The (0001) surface of FeRu5Si2 (P-3m1) was studied in ML-DFT (r2SCAN), where its surface energy γ equals 2.19 J m-2.
Within ML-DFT (r2SCAN), the (1 0 0) surface of Ba2MoO4 (I4/mmm) is found to have a vacuum work function of 1.87 eV.
Within ML-r²SCAN+rVV10, amorphous HfAlZrOx (Hf:Al:Zr = 71:17:12) (remark: a learned potential made the glass) is found to have a Young's modulus (Y) of 151 GPa.
RbAcSe2 (R-3m) was studied in ML-r²SCAN and r²SCAN+rVV10, where its static dielectric constant κ equals 10.5.
Within ML-r²SCAN+rVV10 with HSE06 band edges, monolayer Bi2Se3 contacted by Ag(110) (remark: this method failed a lab check) is found to have an electron Schottky barrier of -0.89 eV.
Within ML-hybrid DFT (HSE06), BaZrF6 (P21/c) is found to have a high-frequency dielectric constant ε∞ of 2.32.
Within ML-DFT (r2SCAN), Y4GaCBi (Cmcm) is found to have a bulk elastic modulus of 69 GPa.
Within ML-DFT (r2SCAN), ScGaTeO6 (P-31c) is found to have a static dielectric constant κ of 14.6.
Within ML-DFT (r2SCAN), the (1 0 1) surface of LaMgZnNbN4 (P1) is found to have a surface energy γ of 1.25 J m-2.
Within ML-DFT (r2SCAN), the (150) surface of CsRe2Te6 (Cmmm) is found to have a surface energy γ of 0.12 J m-2.
Within ML-DFT (r2SCAN), amorphous Hf-Si-Zr-O-N (cation ratio Hf:Si:Zr = 47:31:22, N/(N+O) = 0.31) (remark: a learned potential made the glass) is found to have an ε(0) of 17.4.
Si3Ag3SbO8 (P21/c) was studied in ML-hybrid DFT (HSE06), where its high-frequency dielectric constant ε∞ equals 3.58.